Rough figures, taken from calculations and perturbed at random

Migration of the In interstitial in hafnium orthosilicate (I4_1/amd) (zircon-type, charge state +1) was studied in approximate r2SCAN meta-GGA, where its migration barrier (along [0 0 1]) equals 0.26 eV.
Within approximate HSE06 hybrid DFT, N_O–Mg_Zn in IGZO (P2/m) (atomically ordered alloy) (remark: Mg_Zn–N_O(+5) has rearranged away from the named sites; Mg_Zn–N_O(+5) may not be converged; N_O(+5) may not be converged) is found to have a binding energy (positive if they attract) (Fermi level at the valence band's top) of -0.58 eV.
C on O's site next to a vacancy of O in α-Al2O3 (R-3c) was studied in approximate HSE06 hybrid DFT, where its transition level above valence band (+1/0) equals 4.17 eV.
Va_Al–Sr_La in rhombohedral perovskite LAO was studied in approximate HSE06 hybrid DFT (remark: the host may rearrange around Sr_La–v_Al(+1); a lower state of Sr_La–v_Al(+1) may be missing; the host may rearrange around v_Al(+2); a lower state of v_Al(+2) may be missing), where its binding energy (positive if they attract) (Sr_La(-1) + v_Al(+2) → Sr_La–v_Al(+1)) equals 1.48 eV.
Within approximate HSE06 hybrid DFT, P_C–N_C in 4H-silicon carbide (P6_3mc) is found to have a transition level below conduction band (+2/+1) of 0.71 eV.
S on As's site next to Te on As's site in CuAu-I ordered InGaAs2 (P-4m2) (an ordered alloy) was studied in approximate HSE06 hybrid DFT, where its binding energy (positive if they attract) (S_As(+1) + Te_As(+1) → S_As–Te_As(+2)) equals -0.26 eV.
Va_N–Si_Al in wurtzite aluminum nitride was studied in approximate HSE06 hybrid DFT, where its binding energy (positive if they attract) (Si_Al(+1) + v_N(0) → Si_Al–v_N(+1)) equals 0.39 eV.
H_i–P_N in wurtzite gallium(III) nitride (P6_3mc) was studied in approximate HSE06 hybrid DFT, where its binding energy (positive if they attract) (P_N(0) + H_i(+1) → P_N–H_i(+1)) equals -0.36 eV.
Within approximate HSE06 hybrid DFT, Si_Hf in monoclinic hafnia (P2_1/c) is found to have a transition level above valence band (+1/0) of 0.74 eV.
Within approximate HSE06 hybrid DFT, F_O–Ca_Zr in monoclinic zirconium dioxide (remark: the host may rearrange around Ca_Zr–F_O(+1); the host may rearrange around Ca_Zr(0)) is found to have a binding energy (positive if they attract) (Ca_Zr(0) + F_O(+1) → Ca_Zr–F_O(+1)) of 0.34 eV.
Within approximate HSE06 hybrid DFT, Fe migration by the interstitial mechanism in GaAs (F-43m) (zinc-blende, charge +1, unpaired electrons: 3) (remark: The search reached its limit of time before it had tried every likely hop, so a lower path is likelier than usual) is found to have a migration barrier (in all three dimensions) of 0.57 eV.
Within approximate HSE06 hybrid DFT, Va_O–As_Si in α-quartz silicon dioxide (P3_221) is found to have a binding energy (positive if they attract) (As_Si(0) + v_O(0) → As_Si–v_O(0)) of 2.58 eV.
Within approximate HSE06 hybrid DFT, S_C–O_C in diamond (carbon) (remark: O_C–S_C(-1) has rearranged away from the named sites; O_C–S_C(-2) has rearranged away from the named sites) is found to have a transition level above valence band (-1/-2) of 5.59 eV.
N on S's site next to Nb on W's site in 2H-WS2 (P63/mmc) was studied in approximate HSE06 hybrid DFT, where its binding energy (positive if they attract) (Fermi level at the conduction band's bottom) equals -1.13 eV.
Within approximate HSE06 hybrid DFT, Va_Ge–C_Ge in diamond-cubic germanium is found to have a transition level above valence band (0/-1) of 0.13 eV.
Within approximate r2SCAN meta-GGA, Va_Zn-mediated Cu_Zn diffusion in zinc(II) selenide (F-43m) (zinc-blende, charge state -2, unpaired electrons: 1) is found to have a migration barrier (in all three dimensions) of 1.14 eV.
Within approximate HSE06 hybrid DFT, Va_Zn–Sn_Zn in B4 zinc(II) oxide is found to have a transition level above valence band (+2/+1) of -0.02 eV.
F_O–F_O in rutile stannic oxide (P4_2/mnm) was studied in approximate HSE06 hybrid DFT, where its binding energy (positive if they attract) (between neutral defects) equals -0.61 eV.
Migration of the Sb interstitial in boron nitride (F-43m) (zinc-blende, charge state +3) was studied in approximate r2SCAN meta-GGA (remark: r2SCAN's barrier changed by -0.38 eV from the smaller supercell to the larger, so it may not be converged in the cell's size), where its migration barrier (in all three dimensions) equals 6.45 eV.
Within approximate HSE06 hybrid DFT, N_O–Cl_O in cuprite copper(I) oxide (remark: Cl_O–N_O(-1) has rearranged away from the named sites; Cl_O–N_O can rearrange into a lower defect) is found to have a binding energy (positive if they attract) (Cl_O(0) + N_O(-1) → Cl_O–N_O(-1)) of 1.36 eV.
O_i–H_i in hexagonal lanthana was studied in approximate HSE06 hybrid DFT (remark: the host may rearrange around O_i(+2)), where its binding energy (positive if they attract) (Fermi level at the host's own trapped hole's level) equals -0.88 eV.
Within approximate HSE06 hybrid DFT, Li on Mg's site next to N on O's site in MgO (Fm-3m) is found to have a transition level above valence band (0/-1) of 2.08 eV.
Sc on Hf's site next to Y on Zr's site in HfZrO4 (Pc) (an ordered alloy) was studied in approximate HSE06 hybrid DFT, where its binding energy (positive if they attract) (Sc_Hf(-1) + Y_Zr(-1) → Sc_Hf–Y_Zr(-2)) equals 0.14 eV.
Within approximate HSE06 hybrid DFT, Mg on Ti's site next to Nb on Ti's site in anatase TiO2 (I41/amd) (remark: the host may rearrange around Mg_Ti–Nb_Ti(+2); the host may rearrange around Mg_Ti(+1)) is found to have a binding energy (positive if they attract) (Mg_Ti(+1) + Nb_Ti(+1) → Mg_Ti–Nb_Ti(+2)) of 0.33 eV.